Estimated by a model fitted to DFT

Compound, Method, Remark, Work of separation [J/m2]
Fm-3m Pt(111) on Fd-3m HfW2(100), ML-estimated r2SCAN+rVV10, -, 6.4
fcc Pd(100) grown on orthorhombic Y3Ge4(001), ML-estimated r2SCAN+rVV10, -, 3.7
tetragonal NbAs(101) grown on rhombohedral RbYS2(0001), ML-estimated r2SCAN+rVV10, this method failed a lab check: work of separation, 0.3
cubic ZrIr3(100) grown on tetragonal BaWO4(001), ML-estimated r2SCAN+rVV10, this method failed a lab check: work of separation, 1.7
CsCl-type NdCd(110) grown on monoclinic Pt3Si(10-1), ML-estimated r2SCAN+rVV10, -, 3.4
Fm-3m Rb2PtCl6(110) on Fm-3m TmN(100), ML-estimated r2SCAN+rVV10, -, 0.5
P6/mmm LaCu2(0001) on Im-3m Ta(100), ML-estimated r2SCAN+rVV10, -, 3.9
anti-Ruddlesden–Popper Ca4Bi2O(001) grown on tetragonal BaTe2(112), ML-estimated r2SCAN+rVV10, -, 0.5
cubic MgAu(111) grown on trigonal Ni2In3(0001), ML-estimated r2SCAN+rVV10, -, 2.6
cubic Mo3Si(111) grown on tetragonal NbAs(101), ML-estimated r2SCAN+rVV10, -, 3.7
Fm-3m HoN(100) on Fm-3m LiBr(100), ML-estimated r2SCAN+rVV10, -, 0.4
cubic SrMg(100) grown on trigonal SiTe2(01-11), ML-estimated r2SCAN+rVV10, -, 2.3
cubic TmAu(110) grown on MAX-phase Zr2InN(0001), ML-estimated r2SCAN+rVV10, -, 3
Pnma AlO2H(100) on P21/c La2SiO5(010), ML-estimated r2SCAN+rVV10, -, 0.7
tetragonal Nb5Te4(100) grown on orthorhombic Sc2Te3(001), ML-estimated r2SCAN+rVV10, this method failed a lab check: work of separation, 0.3
α-Pa(110) grown on trigonal SrZn2As2(0001), ML-estimated r2SCAN+rVV10, this method failed a lab check: work of separation, 2.3
C49 ZrSi2(021) grown on η′-Cu6Sn5(001), ML-estimated r2SCAN+rVV10, -, 1.9
Fm-3m TbAs(100) on Pm-3m ScRh3(100), ML-estimated r2SCAN+rVV10, -, 3
Cmme Pb2OClF(010) on Pm-3m BaSnO3(100), ML-estimated r2SCAN+rVV10, -, 0.6
FeB-type ZrGe(010) grown on antifluorite K2S(110), ML-estimated r2SCAN+rVV10, this method failed a lab check: work of separation, 1.2
P63/mmc V2GaC(0001) on Fm-3m Co(111), ML-estimated r2SCAN+rVV10, -, 5.5
cubic MgAg(100) grown on Ruddlesden-Popper Ca3Ti2O7(100), ML-estimated r2SCAN+rVV10, this method failed a lab check: work of separation, 1.2
hexagonal SrAg5(11-21) grown on bcc V(110), ML-estimated r2SCAN+rVV10, -, 2.6
cubic TiPtSn(110) grown on tetragonal InGaSb2(100) [zincblende (110)], ML-estimated r2SCAN+rVV10, -, 2.2
D0a TaNi3(010) grown on hexagonal Re(0001), ML-estimated r2SCAN+rVV10, -, 5
cubic HoTe(100) grown on orthorhombic Gd3GaO6(110), ML-estimated r2SCAN+rVV10, this method failed a lab check: work of separation, 0.9
Pm-3m YZn(100) on P213 PdGa(100), ML-estimated r2SCAN+rVV10, -, 3.1
bcc Ta(100) grown on tetragonal CuGaSe2(110), ML-estimated r2SCAN+rVV10, this method failed a lab check: work of separation, 2.9
fcc Cu(110) grown on orthorhombic CaSO4(100), ML-estimated r2SCAN+rVV10, this method failed a lab check: work of separation, 0.6
cubic NbO(100) grown on fcc Pb(111), ML-estimated r2SCAN+rVV10, -, 2.1
P42/mnm MoO2(101) on I4/mcm Mo5Si3(101), ML-estimated r2SCAN+rVV10, -, 3.3
monoclinic Pt6Si5(001) grown on hexagonal Nb3S4(10-10), ML-estimated r2SCAN+rVV10, -, 1.9